Values estimated by a neural network for possibly hypothetical materials (not calculations).

crystal & space group & case & method & remark & result \\
\hline
NbTiO$_{4}$ (2L) & - & - & ML-r2SCAN+rVV10 & this method failed a lab check & work of separation 0.434 J/m² \\
CrMnCO$_{6}$ & P4$_{2}$nm, tetragonal & - & ML-HSE & - & estimated band gap 1.52 eV \\
C-type Nd$_{2}$O$_{3}$ & - & at 300 K & ML-r2SCAN+U & - & isotopically pure lattice thermal conductivity 9.8 W/(m K) \\
Cd2SiO4 & Pnma & Cd and Si on each other's sites, charge: 0 & ML-r²SCAN & - & energy to exchange two nearby atoms 4.85 eV \\
Cs2PrAsTeS3 & P21 & (102) surface & ML-r2SCAN+rVV10 & - & surface energy 0.35 J/m² \\
MnCo$_{2}$O$_{4}$ & P4$_{3}$22, tetragonal & - & ML-r2SCAN+U & without LO-TO splitting & highest zone-center phonon frequency 648 cm⁻¹ \\
CoCaF$_{5}$ & C2/c, monoclinic & - & ML-r2SCAN+U & - & mean electron effective mass 28 electron masses \\
C2/m As2Te3(201) on F-43m InP(111)A, fit 3 & - & - & ML-r2SCAN+rVV10 with HSE06 band edges & - & valence offset (film less substrate) 0.09 eV \\
film of tetragonal YSi$_{2}$ (001) on AgScO$_{2}$ (0001) & - & - & ML-r2SCAN+rVV10 & this method failed a lab check & work of separation 2.18 J/m² \\
Ba$_{2}$SrP$_{2}$O$_{8}$ & R-3, rhombohedral & at 300 K & ML-r²SCAN & - & isotopically pure lattice thermal conductivity 1.43 W/(m K) \\
Rh$_{2}$CaO$_{4}$ & Fd-3m, cubic & - & ML-r2SCAN+rVV10 & - & estimated band gap 1.53 eV \\
InAs$_{3}$O$_{9}$ & P1, triclinic & - & ML-r²SCAN & - & static dielectric constant 7.0 \\